Machine-learning estimates, not calculations

zinc-blende SiGe [F-43m], C on Ge's site next to a vacancy of Si, an ordered alloy; ML-estimated HSE06; binding energy (positive if they attract) (Fermi level at the valence band's top): 0.19 eV
β-Ga₂O₃, Sc_Ga–Si_O center; ML-HSE06; binding energy (positive if they attract) (Sc_Ga(0) + Si_O(+5) → Sc_Ga–Si_O(+5)): 0.21 eV
β-N₄Si₃, Al_Si–Sn_Si center; ML-estimated HSE06; binding energy (positive if they attract) (Fermi level at the valence band's top): 0 eV
c-In₂O₃, Be_In–I_O center; ML-predicted HSE06; binding energy (positive if they attract) (Fermi level at mid-gap): 1.6 eV
antiferrodistortive O₃SrTi, Li_Sr–Ta_Sr center; ML-estimated HSE06; binding energy (positive if they attract) (Fermi level at the conduction band's bottom): 0.03 eV
rutile SnO2 [P42/mnm], C on O's site next to a vacancy of Sn; ML-estimated HSE06; binding energy (positive if they attract) (C_O(+2) + v_Sn(0) → C_O–v_Sn(+2)): 7.18 eV
Si, Ag_Si–Clᵢ center; surrogate HSE06; binding energy (positive if they attract) (between neutral defects): 1.56 eV
h-BN, Zn on B's site next to interstitial H; surrogate HSE06; binding energy (positive if they attract) (Fermi level at the conduction band's bottom): -0.54 eV
argutite (GeO₂), N_O–Cuᵢ center; ML-estimated HSE06; binding energy (positive if they attract) (between neutral defects): 2.61 eV
α-quartz O₂Si [P3₂21], Cᵢ–Fᵢ center; surrogate HSE06; binding energy (positive if they attract) (C_i(+1) + F_i(-1) → C_i–F_i(0)): 2.32 eV
monoclinic HfO2 [P21/c], W on Hf's site next to interstitial vanadium (V, which isn't a vacancy); ML-estimated HSE06; binding energy (positive if they attract) (Fermi level at mid-gap): 0.04 eV
MgO [Fm-3m], P on Mg's site next to Se on O's site; ML-estimated HSE06; binding energy (positive if they attract) (Fermi level at the valence band's top): -0.83 eV
alpha-Al₂O₃, Mg_Al–Feᵢ center; ML-HSE06; binding energy (positive if they attract) (Mg_Al(-1) + Fe_i(+3) → Mg_Al–Fe_i(+2)): 1.68 eV
monoclinic O₂Zr [P2₁/c], B_Zr–Liᵢ center; ML-HSE06; binding energy (positive if they attract) (B_Zr(0) + Li_i(+1) → B_Zr–Li_i(+1)): 1.17 eV
C [Fd-3m], S on C's site next to interstitial N; ML-estimated HSE06; binding energy (positive if they attract) (between neutral defects): 3.67 eV
zircon-type HfO₄Si, S_O–V_O center; ML-predicted HSE06; binding energy (positive if they attract) (between neutral defects): 0.49 eV
gallium phosphide (GaP), Li_Ga–Cᵢ center; surrogate HSE06; binding energy (positive if they attract) (Li_Ga(-1) + C_i(+1) → Li_Ga–C_i(0)): 2.19 eV
wurtzite BeO, Ti_Be–Cuᵢ center; ML-predicted HSE06; binding energy (positive if they attract) (Ti_Be(+2) + Cu_i(+1) → Ti_Be–Cu_i(+3)): -1.18 eV
gallium nitride (GaN), C_Ga–I_N center; ML-HSE06; binding energy (positive if they attract) (C_Ga(+1) + I_N(+2) → C_Ga–I_N(+3)): 0.5 eV
cubic O₃Y₂, Hf_Y–Mnᵢ center; ML-estimated HSE06; binding energy (positive if they attract) (between neutral defects): 0.74 eV
CuAu-I ordered As₂GaIn, Na_In–Fᵢ center, ordered alloy; ML-predicted HSE06; binding energy (positive if they attract) (between neutral defects): 1.18 eV
HfZrO4 [Pc], Mg on Hf's site next to interstitial Hf, an ordered alloy; ML-estimated HSE06; binding energy (positive if they attract) (Fermi level at the host's own trapped hole's level): 0.77 eV
indium gallium zinc oxide (InGaZnO₄) [P2/m], Al_Ga–Al_In center, ordered alloy; surrogate HSE06; binding energy (positive if they attract) (Fermi level at the conduction band's bottom): 0 eV
wurtzite ZnO [P63mc], B on Zn's site next to In on Zn's site; ML-HSE06; binding energy (positive if they attract) (Fermi level at mid-gap): -0.36 eV
aluminum nitride (AlN), Si_Al–W_Al center; estimated HSE06; binding energy (positive if they attract) (between neutral defects): 1.45 eV
4H-CSi, K_Si–Cᵢ center; ML-HSE06; binding energy (positive if they attract) (K_Si(0) + C_i(+1) → K_Si–C_i(+1)): 3.15 eV
gallium arsenide (GaAs), Li_Ga–Si_As center; ML-estimated HSE06; binding energy (positive if they attract) (Li_Ga(-1) + Si_As(-1) → Li_Ga–Si_As(-2)): -0.12 eV
Ge, Zn_Ge–Oᵢ center; ML-HSE06; binding energy (positive if they attract) (Zn_Ge(-2) + O_i(0) + 2 h⁺ → Zn_Ge–O_i(0)): 0.21 eV
cadmium telluride (CdTe), complex of a Te vacancy and a vanadium interstitial; ML-HSE06; binding energy (positive if they attract) (Fermi level at the conduction band's bottom): 0.85 eV